Neural-network predictions for materials that may not exist (not simulated directly)

compound; symmetry; functional; result
Bi2OS2(001) (P4/nmm)/zirconia(210) (Pca2_1) interface; -; ML-r2SCAN+rVV10 with HSE06 band edges; valence offset (film less substrate) 2.04 eV
CdAlSbS; R3m; ML-r2SCAN and r2SCAN+rVV10; electronic permittivity 7.69
Mg8Zn; I4/mmm, tetragonal; ML-r2SCAN; resistivity at 300 K 6.3 μΩ cm
MnCu3P3; Pnma, orthorhombic; ML-r2SCAN; shear modulus 42.8 GPa